## amorphous SmScO$_{3}$/4H-SiC
ML-r2SCAN with hybrid band edges results
remark: a learned potential made the glass; this method failed a lab check; 4f levels left out
electron tunneling barrier: 0.2 eV

## amorphous Al$_{0.6}$Ca$_{0.4}$O$_{1.3}$/GaN
ML-r2SCAN with hybrid band edges results
remark: a learned potential made the glass; this method failed a lab check
electron tunneling barrier: 2.1 eV

## amorphous Sc$_{0.6}$La$_{0.4}$S$_{1.5}$/GaN
ML-r2SCAN with hybrid band edges results
remark: a learned potential made the glass; this method failed a lab check
electron tunneling barrier: 1.1 eV

## amorphous Ge$_{0.6}$Mg$_{0.4}$O$_{1.6}$/GaN
ML-r2SCAN with hybrid band edges results
remark: a learned potential made the glass; this method failed a lab check
electron tunneling barrier: 1.2 eV

## amorphous La$_{2}$Sn$_{2}$O$_{7}$/Ge$_{7}$Sn
ML-r2SCAN with hybrid band edges results
remark: a learned potential made the glass; this method failed a lab check
electron tunneling barrier: 1.5 eV

## amorphous Zr0.7Al0.3O1.35N0.34 on SiGe3
ML-r2SCAN with hybrid band edges results
remark: a learned potential made the glass; this method failed a lab check
electron tunneling barrier: 1.5 eV

## amorphous HfMgO$_{3}$/Si
ML-r2SCAN with hybrid band edges results
remark: a learned potential made the glass; this method failed a lab check
electron tunneling barrier: 1.7 eV

## amorphous Ti$_{0.8}$Hf$_{0.2}$O$_{2}$/GaSb
ML-r2SCAN with hybrid band edges results
remark: a learned potential made the glass; this method failed a lab check
electron tunneling barrier: 0.9 eV

## amorphous Zn0.7Y0.3O0.7N0.3 on Ga2AsSb
ML-r2SCAN with hybrid band edges results
remark: a learned potential made the glass; this method failed a lab check
electron tunneling barrier: 0.5 eV

## amorphous Si$_{0.9}$Ge$_{0.1}$Te$_{2}$/4H-SiC
ML-r2SCAN with hybrid band edges results
remark: a learned potential made the glass; this method failed a lab check
electron tunneling barrier: 0.7 eV

## amorphous Ca0.7Si0.3O0.95N0.24 on 4H-SiC
ML-r2SCAN with hybrid band edges results
remark: a learned potential made the glass; this method failed a lab check
electron tunneling barrier: 0.3 eV

## amorphous Y$_{0.6}$Hf$_{0.4}$O$_{1.7}$/4H-SiC
ML-r2SCAN with hybrid band edges results
remark: a learned potential made the glass; this method failed a lab check
electron tunneling barrier: 0.4 eV

## amorphous B$_{0.8}$Si$_{0.2}$O$_{1.6}$/4H-SiC
ML-r2SCAN with hybrid band edges results
remark: a learned potential made the glass; this method failed a lab check
electron tunneling barrier: 3.7 eV

## amorphous Al$_{2}$Ba$_{2}$O$_{5}$/4H-SiC
ML-r2SCAN with hybrid band edges results
remark: a learned potential made the glass; this method failed a lab check
electron tunneling barrier: 0.7 eV

## amorphous B$_{0.6}$Hf$_{0.4}$O$_{1.46}$N$_{0.16}$/4H-SiC
ML-r2SCAN with hybrid band edges results
remark: a learned potential made the glass; this method failed a lab check
electron tunneling barrier: 1.6 eV

## amorphous Mg$_{0.7}$Hf$_{0.3}$O$_{1.3}$/single-layer WSe$_{2}$
ML-r2SCAN with hybrid band edges results
remark: a learned potential made the glass; this method failed a lab check
electron tunneling barrier: 2.3 eV

## amorphous GeO$_{2}$/GaAs
ML-r2SCAN with hybrid band edges results
remark: a learned potential made the glass; this method failed a lab check
electron tunneling barrier: 0.9 eV

## amorphous Y$_{0.5}$Ta$_{0.5}$O$_{1.45}$N$_{0.36}$/GaN
ML-r2SCAN with hybrid band edges results
remark: a learned potential made the glass; this method failed a lab check
electron tunneling barrier: 1.1 eV

## amorphous Ga$_{2}$O$_{3}$/SiGe
ML-r2SCAN with hybrid band edges results
remark: a learned potential made the glass; this method failed a lab check
electron tunneling barrier: -0.3 eV

## amorphous Ga$_{2}$O$_{3}$/GaN
ML-r2SCAN with hybrid band edges results
remark: a learned potential made the glass; this method failed a lab check
electron tunneling barrier: 0.3 eV

## amorphous Ga$_{0.9}$Ta$_{0.1}$O$_{1.6}$/InGaAs$_{2}$
ML-r2SCAN with hybrid band edges results
remark: a learned potential made the glass; this method failed a lab check
electron tunneling barrier: 1.1 eV

## amorphous Zn$_{0.7}$Y$_{0.3}$O$_{0.7}$N$_{0.3}$/GaN
ML-r2SCAN with hybrid band edges results
remark: a learned potential made the glass; this method failed a lab check
electron tunneling barrier: -0.3 eV

## amorphous Si0.7Hf0.3O2 on InSb
ML-r2SCAN with hybrid band edges results
remark: a learned potential made the glass; this method failed a lab check
electron tunneling barrier: 4.5 eV

## amorphous Sc$_{0.7}$Si$_{0.3}$O$_{1.65}$/Si
ML-r2SCAN with hybrid band edges results
remark: a learned potential made the glass; this method failed a lab check
electron tunneling barrier: 1.9 eV